Surrogate-model predictions

[surrogate HSE06] HfO2 (Pca21), 1NN complex of a single Ni atom replacing Hf with Sr on the Hf sublattice (remark: shallow levels aren't counted): E_C − ε(-1/-2) = 4.55 eV
[surrogate HSE06] α-Al2O3, substitutional carbon on the oxygen sublattice next to tellurium at an oxygen site (remark: shallow levels aren't counted): ε(+4/+3) measured down from the conduction band edge = 6.36 eV
[surrogate HSE06] 4H-SiC, nearest-neighbour pair of a single C vacancy and P substituting for Si (remark: shallow levels aren't counted): depth of the +2/+1 level below the CBM = 2.17 eV
[ML-estimated HSE06] HfSiO4 (I41/amd), Na replacing a Hf atom paired with Zn substituting for Si (remark: shallow levels aren't counted): 0/-1 thermodynamic level below the CBM = 6.38 eV
[estimated HSE06] wurtzite GaN, 1NN complex of a single Co interstitial with the In_Ga substitutional defect (remark: shallow levels aren't counted): +2/+1 level below the conduction band minimum = 1.88 eV
[estimated HSE06] zinc-blende ZnS, interstitial H beside substitutional Zr on the Zn sublattice (remark: shallow levels aren't counted): transition level below conduction band (+1/0) = 0.48 eV
[ML-HSE06] romarchite (SnO), Ga at a site normally held by Sn next to the S_O substitutional defect (remark: shallow levels aren't counted): E_C − ε(0/-1) = 0.32 eV
[ML-estimated HSE06] 2H-WS2 (P63/mmc), substitutional Mg on the W site and interstitial O side by side (remark: shallow levels aren't counted): charge transition level (-1/-2) below the conduction band minimum = 0.68 eV
[estimated HSE06] monoclinic ZrO2 (P21/c), Y at a Zr site next to a Zr_i interstitial (remark: shallow levels aren't counted): ε(+3/+2) measured down from the conduction band edge = 1.82 eV
[ML-estimated HSE06] bixbyite scandium oxide, vanadium in an interstitial position adjacent to Sr incorporated on the Sc sublattice (remark: shallow levels aren't counted): (+/0) donor level below the conduction band = 1.91 eV
[ML-predicted HSE06] diamond-cubic Ge (Fd-3m), Zn on Ge's site next to interstitial O (remark: shallow levels aren't counted): ε(-1/-2) measured down from the conduction band edge = 0.65 eV
[estimated HSE06] zinc-blende InP (F-43m), Cl on P's site next to interstitial Cr (remark: shallow levels aren't counted): ε(+2/+1) measured down from the conduction band edge = 0.39 eV
[ML-HSE06] quartz (SiO2) (P3221), F on O's site next to Re on Si's site (remark: shallow levels aren't counted): transition level below conduction band (+2/+1) = 4.95 eV
[surrogate HSE06] C (Fd-3m), C_i defect paired with interstitial Li at nearest-neighbour distance (remark: shallow levels aren't counted): distance of the +1/0 level below the conduction band = 3.15 eV
[ML-predicted HSE06] β-Si3N4 (P63/m), 1NN complex of interstitial O with the Zr-on-Si substitution (remark: shallow levels aren't counted): 0/-2 thermodynamic level below the CBM = 3.45 eV
[ML-predicted HSE06] HfZrO4 (Pc), lanthanum atom occupying a hafnium site beside gallium in place of one hafnium atom, an ordered alloy (remark: shallow levels aren't counted): transition level below conduction band (0/-2) = 4.3 eV
[estimated HSE06] cubic Y2O3, Fe on Y's site next to interstitial Ni (remark: shallow levels aren't counted): charge transition level (+2/+1) below the conduction band minimum = 3.89 eV
[surrogate HSE06] wurtzite AlN, interstitial Mn beside the Al vacancy (remark: shallow levels aren't counted): ε(-1/-2) measured down from the conduction band edge = 2.26 eV
[ML-estimated HSE06] zinc-blende GaP, titanium at a gallium site beside substitutional manganese on the gallium sublattice (remark: shallow levels aren't counted): 0/-1 thermodynamic level below the CBM = 0.96 eV
[estimated HSE06] zircon (ZrSiO4), first-neighbour pair formed by the O monovacancy and a single Mo atom replacing Zr (remark: shallow levels aren't counted): depth of the +1/0 level below the CBM = 2.7 eV
[ML-HSE06] zinc-blende SiGe, single Cr interstitial directly beside a vacant Ge site, an ordered alloy (remark: shallow levels aren't counted): ε(+1/0) measured down from the conduction band edge = 1.09 eV
[estimated HSE06] silicon, Te_Si-Co_i complex (remark: shallow levels aren't counted): transition level below conduction band (+3/+2) = 1.01 eV
[surrogate HSE06] beta-Ga2O3 (C2/m), Mg occupying one Ga site and the Mo_Ga substitutional defect on neighbouring sites (remark: shallow levels aren't counted): depth of the +2/+1 level below the CBM = 2.45 eV
[ML-predicted HSE06] rutile SnO2 (P42/mnm), Ba_Sn substitutional defect paired with F at an interstitial site at nearest-neighbour distance (remark: shallow levels aren't counted): CBM-referenced depth of ε(-1/-2) = 1.17 eV